# ML estimates for real and hypothetical materials

| Compound | Space group | Case | Theory | Remark | Result |
|---|---|---|---|---|---|
| P3$_1$21 GaPO$_4$ (10$\bar{1}$0) on top of P6$_3$/m LaBr$_3$ (10$\bar{1}$1) | - | - | ML-r2SCAN+rVV10 with HSE06 band edges | - | valence offset (film less substrate) -3.09 eV |
| cubic cadmium oxide (CdO) | Fm$\bar{3}$m, cubic | substitutional Cl impurity at the O site ($\mathrm{Cl_{O}}$) | ML-HSE06 hybrid DFT | further charges may be stable | transition level above valence band (+1/0) 0.89 eV |
| Dion–Jacobson perovskite RbSr$_2$Nb$_3$O$_{10}$ | - | - | ML-HSE06 hybrid DFT | - | electronic permittivity 3.97 |
| GaNb in contact with a-SiO$_2$ | - | - | ML-r2SCAN meta-GGA | a learned potential made the glass; this method failed a lab check | effective work function 4.33 eV |
| RuAl (110)/Ni$_2$B (101) (CuAl2 structure) interface | - | - | ML-r2SCAN+rVV10 | this method failed a lab check | work of separation 4.39 J/m² |
| rhombohedral intermetallic Ti$_4$Pd$_2$Zn | R$\bar{3}$m, rhombohedral | - | ML-r2SCAN meta-GGA | - | energy of formation -0.37 eV/atom |
| K2CaP2O6 | R-3m | (11-23) surface | ML-r2SCAN meta-GGA | - | surface energy 0.73 J/m2 |
| Mn8Al2CuPdC4 | P-6m2 | - | ML-r2SCAN meta-GGA | - | bulk modulus 155 GPa |